## NiPd₄Pt₇ [P1̄]
ML-DFT-r2SCAN results
estimated electronic band gap: 0.00 eV

## Al0.87In0.13Ox glass
ML-r²SCAN with HSE06's shift results
remark: a learned potential made the glass; this method failed a lab check
estimated optical band gap (Tauc): 4.33 eV

## Mo4N3O [R-3m]
ML-DFT-r2SCAN results
bulk resistivity at room temperature: 55 μΩ-cm

## Al (001) deposited on LaPO₄ (010)
ML-r²SCAN+rVV10 results
remark: this method failed a lab check
ideal work of separation (W_sep): 0.48 J m⁻²

## TlCdI₃ [Pnma]
ML-DFT-r2SCAN results
high-frequency dielectric constant ε∞ (r2SCAN): 5.56

## Ag (110) (Fm3̄m)/Ag₂SO₄ (011) (Fddd) stack
ML-r²SCAN+rVV10 results
remark: this method failed a lab check
separation work: 1.27 J m⁻²

## PtSb/6H-SiC (0001) Schottky contact
ML-r²SCAN with HSE06 band edges results
remark: this method failed a lab check
electron injection barrier: 1.35 eV

## GdInS₂F₂ [P4mm]
ML-DFT-r2SCAN results
conduction-band effective mass: 0.34 m_e

## amorphous Sn44Ga42Cu7Mg7 oxide
ML-r²SCAN+rVV10 results
remark: a learned potential made the glass
material density: 5.93 g cm⁻³

## Sc3Si5 on diamond(111)
ML-r²SCAN with HSE06 band edges results
remark: this method failed a lab check
electron injection barrier: 4.17 eV

## CaYSc₂C₂ [I4/m]
ML-r²SCAN, quasi-harmonic to first order results
r²SCAN orientation-averaged coefficient of linear thermal expansion at 300 K: 8.4 ppm/°C

## Pt₂Ge₄Al (001) surface [Pm]
ML-DFT-r2SCAN results
electron work function: 4.63 eV

## Ga₂CoNi₉P₃ [P4/mmm]
ML-DFT-r2SCAN results
bulk modulus B0: 196 GPa

## ScB₃O₆ [Pbcn]
ML-r²SCAN+rVV10 results
E_form: -2.90 eV per atom

## TiP/Si (110) Schottky contact, with B segregated at the interface
ML-DFT-r2SCAN results
energy per unit interface area: 1.38 J m⁻²

## Sn–Ge–Te–S glass (9 at.% Sn, 30 at.% Ge, 32 at.% Te and 29 at.% S)
ML-r²SCAN+rVV10 results
remark: a learned potential made the glass
material density: 4.66 g cm⁻³

## Cs₄Li₃Al₄Si₂₅B₃ (001) surface [Cm]
ML-DFT-r2SCAN results
surface energy γ: 0.57 J m⁻²

## CsAl₃O₆ (001) surface [I4₁/amd]
ML-BEEF-vdW, on RPBE's structures results
ΔE_ads of H* (DFT, BEEF-vdW): 0.34 eV

## La₂Mg₂Se₃S₃ [Cm]
ML-DFT-HSE06 results
estimated electronic band gap: 1.93 eV

## CoAl (110) deposited on MgO (110)
ML-r²SCAN+rVV10 results
remark: this method failed a lab check
ideal work of separation (W_sep): 2.05 J m⁻²

## TiAl/Ge (110) Schottky contact
ML-DFT-r2SCAN results
energy per unit interface area: 0.36 J m⁻²

## BiGaSnO₅ [C2/c]
ML-DFT-r2SCAN results
bulk modulus B0: 134 GPa

## LiCu₄Si₂GeO₁₁ [Pmma]
ML-r²SCAN+U results
bulk modulus B0: 80 GPa

## TiSO5 [P-1]
ML-r²SCAN+D4 results
bulk modulus B0: 57 GPa

## Ag₉Bi₃Te₂Se₄ (111) surface [I4/mmm]
ML-RPBE results
DFT-RPBE adsorption energy E_ads of N: 2.05 eV

## PdGaRhO₆ [P4₂nm]
ML-DFT-r2SCAN results
high-frequency dielectric constant ε∞ (r2SCAN): 16.4

## K3Cr2O6 [I4/mmm], at 300 K
ML-r²SCAN+U results
κL (isotopically pure): 3.12 W/(m·K)

## TaO₂ (100) (P4₂/mnm)/NbSb₂ (001) (C2/m) stack
ML-r²SCAN+rVV10 results
remark: this method failed a lab check
separation work: 1.73 J m⁻²

## In₆Sn₈S₁₉ [P1], sulfur antisite on the indium site (S_In)
ML-DFT-HSE06 results
remark: further charges may be stable
(+1/0) CTL above the VBM: 0.33 eV

## CsLa2ZnTe4I [I4/mcm], (112) surface
ML-DFT-r2SCAN results
ionization energy: 5.07 eV

## La₂Rh₃ (010) surface [Cmce]
ML-DFT-r2SCAN results
electron work function: 2.66 eV

## Ni₃In₂Sn [P6̄m2]
ML-DFT-r2SCAN results
bulk modulus B0: 121 GPa